Machine-learning estimates (not calculations)

When the interface between ErAs and AlGaN2(10-10) is calculated with ML-r2SCAN with HSE06 band edges (remark: this method failed a lab check; 4f levels left out), the Ec − EF at the interface is 1.89 eV.